crystal; functional; remark; modulus of elasticity in tension [GPa]
Al2O3-Ta2O5 glass (47 mol% Ta2O5, balance Al2O3); ML-r²SCAN+rVV10; a learned potential made the glass; 114
amorphous In86Si14 oxynitride with 50% N; ML-r²SCAN+rVV10; a learned potential made the glass; 110
S69Ge22Ga9 glass; ML-r²SCAN+rVV10; a learned potential made the glass; 17
As40Te40Se12Sb8 glass; ML-r²SCAN+rVV10; a learned potential made the glass; 20
Hf0.51Ti0.26Si0.23O2 glass; ML-r²SCAN+rVV10; a learned potential made the glass; 117
Ni81N10H9 glass (2.334 g/cm3); ML-r²SCAN+rVV10; a learned potential made the glass; 148
SnO2-ZnO-Ga2O3 glass (36.4 mol% ZnO and 13.6 mol% Ga2O3, balance SnO2); ML-r²SCAN+rVV10; a learned potential made the glass; 119
amorphous Al64Si19Ga17 oxide; ML-r²SCAN+rVV10; a learned potential made the glass; 128
amorphous Y39In37Mg24 oxide; ML-r²SCAN+rVV10; a learned potential made the glass; 111
ZnO-SnO2-SiO2 glass (24 mol% SnO2 and 4 mol% SiO2, balance ZnO); ML-r²SCAN+rVV10; a learned potential made the glass; 104
amorphous B42Se46Te12; ML-r²SCAN+rVV10; a learned potential made the glass; 32
Al2O3-HfO2-Nb2O5 glass (40 mol% HfO2 and 18.4 mol% Nb2O5, balance Al2O3); ML-r²SCAN+rVV10; a learned potential made the glass; 135
Nb50B28Ni22 glass; ML-r²SCAN; "a learned potential made the glass; the modulus is about 15% above a fully relaxed glass's"; 184
amorphous Ti71B12Nb17; ML-r²SCAN; "a learned potential made the glass; the modulus is about 15% above a fully relaxed glass's"; 105
amorphous Zr53Hf34Ti9Ta4 oxide; ML-r²SCAN+rVV10; a learned potential made the glass; 139
MgO-ZrO2-HfO2 glass (31 mol% ZrO2 and 22 mol% HfO2, balance MgO); ML-r²SCAN+rVV10; a learned potential made the glass; 137
Ni72Ti14Co14 glass; ML-r²SCAN; "a learned potential made the glass; the modulus is about 15% above a fully relaxed glass's"; 134
Ta2O5-doped Al2O3 glass (9 mol% Ta2O5); ML-r²SCAN+rVV10; a learned potential made the glass; 158
SiO2-MgO-B2O3 glass (29.7 mol% MgO and 9.9 mol% B2O3, balance SiO2); ML-r²SCAN+rVV10; a learned potential made the glass; 69
Se63Sb22Ge15 glass; ML-r²SCAN+rVV10; a learned potential made the glass; 17
amorphous Cu74Hf26 oxide; ML-r²SCAN+rVV10; a learned potential made the glass; 94
amorphous Ti40Zr30P19Si11 oxide; ML-r²SCAN+rVV10; a learned potential made the glass; 94
amorphous Ge36As35Zn20Al9 oxide; ML-r²SCAN+rVV10; a learned potential made the glass; 59
As45Te34Ge21 glass; ML-r²SCAN+rVV10; a learned potential made the glass; 26
Si0.95B0.05O0.22N1.17 glass; ML-r²SCAN+rVV10; a learned potential made the glass; 233
amorphous Si75La25 oxide; ML-r²SCAN+rVV10; a learned potential made the glass; 67
amorphous Nb65La35 oxide; ML-r²SCAN+rVV10; a learned potential made the glass; 73
amorphous B47Si29N24 at 2.459 g/cm³; ML-r²SCAN+rVV10; a learned potential made the glass; 192
Y2O3/BaO-doped SiO2 glass (9.9 mol% Y2O3 and 3.3 mol% BaO); ML-r²SCAN+rVV10; a learned potential made the glass; 69
Si53Se26Sb21 glass; ML-r²SCAN+rVV10; a learned potential made the glass; 48
SiO2-Al2O3-Y2O3-GeO2 glass (17.8 mol% GeO2, 9.5 mol% Al2O3 and 8.9 mol% Y2O3, balance SiO2); ML-r²SCAN+rVV10; a learned potential made the glass; 75
Zr62Nb31Si7 glass; ML-r²SCAN; "a learned potential made the glass; the modulus is about 15% above a fully relaxed glass's"; 81